Values estimated by a neural network for possibly hypothetical materials.

According to ML-r2SCAN with HSE06's shift, amorphous Si56B34Sr10 oxide (remark: a learned potential made the glass; this method failed a lab check) has a predicted optical band gap E_g from the Tauc plot of 7.21 eV.